# Estimates from a network trained on simulations (not first-principles results)

Calculations on monoclinic Sr₂CrTaO₆ (C2/m, #12) with ML-r2SCAN+U and HSE06 yield a highest polar longitudinal frequency of 806 cm-1.
With ML-r2SCAN, we obtain for Tb3MoGe2 (Pnma) a transverse sound speed of 2.36 km/s.
Calculations on orthorhombic PtF₄ (Cmce, #64) with ML-r2SCAN+U+rVV10 shifted to the HSE06 gap yield an onset of direct absorption at 10 per μm of 3.61 eV.
With ML-r2SCAN, we obtain for tetragonal SmAuIn₅ (P4/mmm, #123) a permittivity at 633 nm (ε2) of 26.2.
With ML-r2SCAN, we obtain for tetragonal Ca₂MgZn₃Ge₄ (P-4m2, #115) a width of hyperbolic range of 0.827 eV.
Calculations on monoclinic Tb₂GeTe₂Se₂ (P2/m, #10) with ML-r2SCAN+rVV10 (remark: 4f moments left out) yield a net moment of 0.000 μB/atom.
Calculations on Mn3GaN (Pm-3m) with ML-r2SCAN yield a sunlight absorbed by an opaque piece of 47.3 %.
With ML-r2SCAN, we obtain for orthorhombic SmMnGe (Pnma, #62) a Young's modulus of 128 GPa.
With ML-HSE06 + spin-orbit coupling, we obtain for the interface of Al₀.₅₆₂₅In₀.₄₃₇₅As with Al₀.₅In₀.₅P (substrate: GaAs(001)) an estimated second layer's gap of 2.21 eV.
Calculations on monoclinic DyO(OH) (P2₁/m, #11) with ML-r2SCAN shifted to the HSE06 gap yield an onset of direct absorption at 1 per μm of 5.96 eV.
With ML-r2SCAN, we obtain for tetragonal Tl₂AsP (I-42d, #122) a largest longitudinal g of 6 mV m/N.
With ML-r2SCAN shifted to the HSE06 gap, we obtain for BaSO3 (Pnma) an estimated onset above band gap of 0.111 eV.
With ML-r2SCAN, we obtain for orthorhombic Zr₃Mo₃P₄ (Amm2, #38) a formation energy with spin-orbit coupling of -1.03 eV/atom.
Calculations on tetragonal SrAgPa₂F₈ (I-4, #82) with ML-r2SCAN yield an elastic constant (C33) of 115 GPa.
With ML-r2SCAN + spin-orbit coupling, we obtain for orthorhombic Bi₂InCl₃ (Pmmn, #59) a valence spin splitting of 0.00 meV.
With ML-r2SCAN, we obtain for monoclinic CTeO₅ (C2/c, #15) (T = 300 K) a lattice thermal diffusivity of 2.39 mm²/s.